Calculated results with some random noise added

{"compound": "monoclinic hafnium dioxide", "system": "H–N complex (Hᵢ–N(O))", "method": "approximate HSE06 hybrid DFT", "(0/2−) level relative to the valence band maximum [eV]": 5.12}
{"compound": "α-quartz silicon dioxide", "space_group": "No. 154", "system": "vacancy–Ge complex (V(Si)–Ge(Si))", "method": "approximate HSE06 hybrid DFT", "remark": "Ge_Si–v_Si(-1) may not be converged; Ge_Si–v_Si(-2) can rearrange into a lower defect; Ge_Si–v_Si(-2) may not be converged; Ge_Si–v_Si can rearrange into a lower defect", "(1−/2−) level relative to the valence band maximum [eV]": 4.58}
{"compound": "beta-gallia", "space_group": "No. 12", "system": "Li–Al complex (Li(Ga)–Al(Ga))", "method": "approximate HSE06 hybrid DFT", "(1−/2−) level relative to the valence band maximum [eV]": 1.68}
{"compound": "α-aluminium oxide", "system": "substitutional Zr impurity at the Al site (Zr(Al))", "method": "approximate HSE06 hybrid DFT", "(1+/0) level relative to the valence band maximum [eV]": 6.86}
{"compound": "β-carborundum", "system": "O–O complex (O(C)–O(C))", "method": "approximate HSE06 hybrid DFT", "(4+/2+) level relative to the valence band maximum [eV]": 0.44}
{"compound": "c-elemental silicon", "system": "C–C complex (Cᵢ–C(Si))", "method": "approximate HSE06 hybrid DFT", "(0/1−) level relative to the valence band maximum [eV]": 1.72}
{"compound": "C", "space_group": "Fd-3m", "system": "P on C's site next to interstitial H", "method": "approximate HSE06 hybrid DFT", "remark": "P_C–H_i(+2) is lower with its parts further apart", "(2+/1+) level relative to the valence band maximum [eV]": 0.47}
{"compound": "zircon-type hafnium orthosilicate", "system": "P–N complex (P(Si)–N(O))", "method": "approximate HSE06 hybrid DFT", "remark": "N_O–P_Si(-4) has rearranged away from the named sites; some electrons of N_O–P_Si(-4) may be the host's own", "(2−/4−) level relative to the valence band maximum [eV]": 7.05}
{"compound": "cubic BAs", "space_group": "F-43m", "system": "Be on B's site next to C on As's site", "method": "approximate HSE06 hybrid DFT", "remark": "Be_B–C_As(0) may not be converged", "(0/1−) level relative to the valence band maximum [eV]": 0.31}
{"compound": "wurtzite aluminium nitride", "system": "Ti–Li complex (Ti(Al)–Li(Al))", "method": "approximate HSE06 hybrid DFT", "(1−/2−) level relative to the valence band maximum [eV]": 4.82}
{"compound": "bixbyite indium sesquioxide", "system": "N–F complex (N(O)–F(O))", "method": "approximate HSE06 hybrid DFT", "(3+/2+) level relative to the valence band maximum [eV]": 1.01}
{"compound": "rhombohedral lanthanum aluminum oxide", "system": "Al vacancy (V(Al))", "method": "approximate HSE06 hybrid DFT", "remark": "the host may rearrange around v_Al(+2); the host may rearrange around v_Al(+1); a lower state of v_Al(+2) may be missing", "(2+/1+) level relative to the valence band maximum [eV]": 1.24}